Estimates for ideal, clean interfaces

Calculations on P63/mmc NiSb(10-10) on I4/mmm TiAl3(001) with estimated r2SCAN+rVV10 yield a W_sep of 2.28 J/m².
With estimated r2SCAN+rVV10, we obtain for Au2O3(010) covered by TiO2(101) (I4_1/amd) a W_sep of 2.2 J/m².
With estimated r2SCAN+rVV10, we obtain for Pnnm PtGe2(010) on F-43m YNiSb(110) (remark: this method failed a lab check: work of separation) a W_sep of 1.92 J/m².
With estimated r2SCAN+rVV10, we obtain for MnPd(110) covered by Hf(10-11) a W_sep of 3.85 J/m².
With estimated r2SCAN+rVV10, we obtain for MgIn2S4(100) covered by Sr2ZnN2(001) a W_sep of 0.55 J/m².
With estimated r2SCAN+rVV10, we obtain for P-6m2 MoP(10-11) on Fddd SrN6(001) (remark: this method failed a lab check: work of separation) a W_sep of 1.08 J/m².
Calculations on R-3m Sb(01-15) on P63/mmc Ru(10-11) with estimated r2SCAN+rVV10 yield a W_sep of 2.83 J/m².
Calculations on Pm-3m ScRh3(110) on I-42d CuGaS2(103) with estimated r2SCAN+rVV10 (remark: this method failed a lab check: work of separation) yield a W_sep of 2.53 J/m².
Calculations on Pm-3m ScAl3(110) on Pm-3m BaSnO3(100) with estimated r2SCAN+rVV10 (remark: this method failed a lab check: work of separation) yield a W_sep of 2.7 J/m².
With estimated r2SCAN+rVV10, we obtain for I4/mmm In(101) on P312 SrGeTeO6(0001) (remark: this method failed a lab check: work of separation) a W_sep of 0.97 J/m².
With estimated r2SCAN+rVV10, we obtain for Co2MnSi(110) covered by Nb5Se4(100) a W_sep of 1.24 J/m².
With estimated r2SCAN+rVV10, we obtain for Pm-3m NdCd(110) on Pbcm PbO(100) (remark: this method failed a lab check: work of separation) a W_sep of 0.8 J/m².